ML estimates for real and hypothetical materials (not first-principles results).

* ZnAl2MgTe5 in C2, (1 0 0) face: ML-r2SCAN+rVV10 ionization potential 5.62 eV
* ordered TiAl0.5Ga1.5 in Amm2, (0 0 1) face: ML-RPBE adsorption energy of C by RPBE 1.92 eV
* non-crystalline LaInON (24.4 at.% La, 20.8 at.% In, 29.1 at.% O and 25.8 at.% N): ML-r2SCAN with HSE06's shift (remark: a learned potential made the glass; this method failed a lab check) predicted Tauc gap 2.33 eV
* interface of Si0.78125Ge0.125Sn0.09375 with Sn0.125Si0.875 (substrate: Si0.5Ge0.5(001)): ML-HSE06 with spin–orbit coupling (remark: this method failed a lab check) electron barrier from the first layer into the second -0.04 eV
* Al2Ca3As4 in C2/c, Al-on-Ca antisite defect (AlCa): ML-DD-RSH-CAM (remark: further charges may be stable) transition level above valence band (+1/0) 0.99 eV
* Pd3Al5TiHfCaSr2 in Cmm2, (0 0 1) face: ML-PBEsol work function 2.47 eV
* AlZn2Sr6 in Immm, (1 0 1) face: ML-r²SCAN work function 2.76 eV
* amorphous Ga60Ta40 oxynitride with 17% N: ML-r²SCAN (remark: a learned potential made the glass) predicted gap with tail states 3.03 eV
* a-Al2O3–largely disordered RuSc interface, with 7 O/nm² at the interface: ML-r²SCAN (remark: a learned potential made the glass; this method failed a lab check) effective work function 3.67 eV
* Bi4Mg3Ca3 in I-43d, neutral Mg vacancy (VMg), Mg-rich: ML-r2SCAN+rVV10 defect formation energy 1.34 eV
* Hf7Nb12N20 in R-3m: ML-r²SCAN shear modulus 175 GPa
* Zr5SiGeP2 in Cmce: ML-r²SCAN energy of formation -1.21 eV per atom
* HfGaLiO2 in P1: ML-r2SCAN+rVV10 energy of formation -2.38 eV per atom
* Sc5YTl2Te10 in C2/m, (1 0 0) face: ML-r²SCAN ionization potential 4.79 eV
* Rh3Ta in Pm-3m, neutral Ta vacancy (VTa), Ta-rich: ML-r²SCAN defect formation energy 4.68 eV
* W(110)/AlN(11−20): ML-r2SCAN+rVV10 with HSE06 band edges electron barrier 2.68 eV
* Sc2FePd5Si2 in P4/mbm, (110) surface: ML-RPBE adsorption energy of S by RPBE -2.16 eV
* GaLiS2 in Cm, Ga self-interstitial (Ga_i): ML-r2SCAN with HSE06 band edges (remark: further charges may be stable) transition level above valence band (0/-1) 2.98 eV
* MoNi3 on GaN(10-10): ML-r2SCAN with HSE06 band edges (remark: this method failed a lab check) electron barrier 1.06 eV
* Ba4Mo3O15Se in P1: ML-r²SCAN energy of formation -2.56 eV per atom
* CuIr5Ti6 in Cmmm: ML-r²SCAN energy of formation -0.81 eV per atom
* GaAs channel with an a-Be2Nb2O7 dielectric: ML-r2SCAN with hybrid band edges (remark: a learned potential made the glass; this method failed a lab check) electron barrier 0.92 eV
* non-crystalline Te-S-Ge-Si (26 at.% S, 20 at.% Ge and 18 at.% Si, balance Te): ML-r2SCAN+D3 (remark: a learned potential made the glass) predicted gap without tail states 1.43 eV
* Hf3O in R32, neutral O vacancy (VO), O-rich: ML-r²SCAN defect formation energy 6.07 eV
* Ni6MnZn2Si4 in R-3m: ML-r²SCAN plasma frequency 4.31 eV
* Mo(110)/Hf-terminated SrHfO3(010): ML-r2SCAN+rVV10 (remark: this method failed a lab check) work of separation 1.73 J/m²
* TiScY4N4 in P-62m: ML-r²SCAN resistivity at 300 K 59 μΩ cm
* interface of AlAs with In0.125Al0.0625Ga0.8125As0.1875P0.8125 (substrate: GaAs(001)): ML-HSE06 with spin–orbit coupling (remark: this method failed a lab check) electron barrier from the first layer into the second 0.11 eV
* non-crystalline Se-Te-Sb (30 at.% Te and 23 at.% Sb, balance Se): ML-r2SCAN+rVV10 (remark: a learned potential made the glass) Young's modulus 19.3 GPa
* Fe4Co7Si3 in Cmm2: ML-r²SCAN mean linear thermal expansion at 300 K 9.1 ppm/K
* La7Ni12Zr2 in P-6, one nickel and one zirconium atom with their lattice sites swapped, charge: 0: ML-r²SCAN energy to exchange two nearby atoms 1.62 eV
* SnCa3O4 in P21/c, O self-interstitial (O_i): ML-r2SCAN with HSE06 band edges (remark: further charges may be stable) transition level above valence band (+1/0) 0.17 eV